Machine-learning estimates for known or invented materials (not first-principles results):

When a bilayer of AgC$_{2}$N$_{2}$H$_{2}$Se$_{2}$Cl is calculated with ML-r²SCAN+rVV10 (remark: this method failed a lab check), the work of separation W$_{sep}$ is 0.308 J/m^2.
When bilayer Zn2NiS4 is calculated with ML-r²SCAN+rVV10 (remark: this method failed a lab check), the work of separation W$_{sep}$ is 0.418 J/m^2.
When bilayer MoMnTeO6 is calculated with ML-r²SCAN+rVV10 (remark: this method failed a lab check), the work of separation W$_{sep}$ is 0.541 J/m^2.
When a bilayer of As$_{2}$Se$_{2}$O is calculated with ML-r²SCAN+rVV10 (remark: this method failed a lab check), the work of separation W$_{sep}$ is 0.309 J/m^2.
We ran ML-r²SCAN+rVV10 on bilayer La2PBr2 (remark: this method failed a lab check) and found that its work of separation W$_{sep}$ is 0.203 J/m^2.
We ran ML-r²SCAN+rVV10 on a bilayer of Sb$_{2}$Se$_{3}$ (remark: this method failed a lab check) and found that its work of separation W$_{sep}$ is 0.302 J/m^2.
When bilayer YSe2 is calculated with ML-r²SCAN+rVV10 (remark: this method failed a lab check), the work of separation W$_{sep}$ is 0.349 J/m^2.
We ran ML-r²SCAN+rVV10 on a bilayer of CrS$_{2}$ (remark: this method failed a lab check) and found that its work of separation W$_{sep}$ is 0.387 J/m^2.